Machine-learning estimates, not calculations

Nb(100) (Im-3m)/BaTe3(100) (P-42_1m) by ML-predicted r2SCAN+rVV10 (remark: this method failed a lab check: work of separation) => work of separation 3.11 J m-2
BeSe(100) (F-43m)/CaHCl(001) (P4/nmm) by ML-predicted r2SCAN+rVV10 => work of separation 0.46 J m-2
Pnnm PtGe2(101) on I4/mmm Ba2ZnN2(101) by ML-predicted r2SCAN+rVV10 (remark: this method failed a lab check: work of separation) => work of separation 1.04 J m-2
NiAl(110) (Pm-3m)/BaB2Se6(001) (Cmce) by ML-predicted r2SCAN+rVV10 (remark: this method failed a lab check: work of separation) => work of separation 0.65 J m-2
Cr5B3(112) (I4/mcm)/ScPdSb(110) (F-43m) by ML-predicted r2SCAN+rVV10 (remark: this method failed a lab check: work of separation) => work of separation 3.02 J m-2
YSi(010) (Cmcm)/Ag3AsSe3(11-20) (R3c) by ML-predicted r2SCAN+rVV10 (remark: this method failed a lab check: work of separation) => work of separation 1.88 J m-2
CoSn(10-10) (P6/mmm)/K2PdCl4(001) (P4/mmm) by ML-predicted r2SCAN+rVV10 (remark: this method failed a lab check: work of separation) => work of separation 0.32 J m-2
Ag3Sn(001) (Pmmn)/VNi3(001) (I4/mmm) by ML-predicted r2SCAN+rVV10 => work of separation 2.92 J m-2
CaZrO3(001) (Pnma)/ZnSe(110) (F-43m) by ML-predicted r2SCAN+rVV10 => work of separation 0.99 J m-2
Ag(001) on Ca-ended CaZrO3(010) (orthorhombic perovskite structure) by ML-predicted r2SCAN+rVV10 (remark: this method failed a lab check: a work of adhesion's change between two substrates) => work of separation 0.81 J m-2
AgMg(110) on B-ended ScB2(0001) (aluminium diboride structure) by ML-predicted r2SCAN+rVV10 (remark: this method has passed no lab check, and failed one on pairs that react) => work of separation 3.24 J m-2
WC(11-20) (P-6m2)/In(001) (I4/mmm) by ML-predicted r2SCAN+rVV10 => work of separation 2.41 J m-2
Ta2AlC(0001) (P6_3/mmc)/LiBr(100) (Fm-3m) by ML-predicted r2SCAN+rVV10 (remark: this method failed a lab check: work of separation) => work of separation 0.6 J m-2
P6422 TaSi2(10-11) on Fddd RuAl2(101) by ML-predicted r2SCAN+rVV10 (remark: this method failed a lab check: work of separation) => work of separation 3.34 J m-2
Bi(01-12) (R-3m)/Ac(111) (Fm-3m) by ML-predicted r2SCAN+rVV10 => work of separation 1.83 J m-2
I4/mmm OsAl2(001) on Pnma BaBr2(100) by ML-predicted r2SCAN+rVV10 => work of separation 0.46 J m-2
Mo2N(001) (I4_1/amd)/TiC(100) (Fm-3m) by ML-predicted r2SCAN+rVV10 => work of separation 4.8 J m-2
Cs2PtC2(10-10) (P-3m1)/CuCl(110) (F-43m) by ML-predicted r2SCAN+rVV10 => work of separation 0.47 J m-2
Pm-3m FeRh(110) on P21/c As2Se3(010) by ML-predicted r2SCAN+rVV10 (remark: this method failed a lab check: work of separation) => work of separation 1.92 J m-2
PdHg(101) (P4/mmm)/InNbO4(010) (P2/c) by ML-predicted r2SCAN+rVV10 (remark: this method failed a lab check: work of separation) => work of separation 0.83 J m-2
Pb(111) on YSi(111) (CrB structure) by ML-predicted r2SCAN+rVV10 (remark: this method has passed no lab check, and failed one on pairs that react) => work of separation 1.17 J m-2
Im-3m W(110) on C2/m CoGe(001) by ML-predicted r2SCAN+rVV10 => work of separation 4.53 J m-2
Co2B(211) (I4/mcm)/Nb6C5(11-1) (C2/m) by ML-predicted r2SCAN+rVV10 => work of separation 3.32 J m-2
MoP(0001) (P-6m2)/Cu6Sn5(110) (C2/c) by ML-predicted r2SCAN+rVV10 => work of separation 3.62 J m-2
ScSb(100) (Fm-3m)/Ni3Ge(111) (Pm-3m) by ML-predicted r2SCAN+rVV10 => work of separation 2.22 J m-2
V2AlC(0001) (P6_3/mmc)/NbSe2(0001) (P6_3/mmc) by ML-predicted r2SCAN+rVV10 => work of separation 2.79 J m-2
VNi3(001) (I4/mmm)/Co2B(101) (I4/mcm) by ML-predicted r2SCAN+rVV10 => work of separation 5.65 J m-2
TaAs(101) (I4_1md)/TaP(101) (I4_1md) by ML-predicted r2SCAN+rVV10 => work of separation 3.75 J m-2
R-3m NaHoS2(0001) on P-3m1 BaMg2As2(0001) by ML-predicted r2SCAN+rVV10 => work of separation 0.6 J m-2
Y3Ge5(010) (Fdd2)/TiSi(001) (Pnma) by ML-predicted r2SCAN+rVV10 => work of separation 1.72 J m-2
P63/mmc Ti2GaN(0001) on Im-3m W(100) by ML-predicted r2SCAN+rVV10 => work of separation 5.02 J m-2
TiO2(100) (P4_2/mnm)/CaSe(100) (Fm-3m) by ML-predicted r2SCAN+rVV10 => work of separation 0.39 J m-2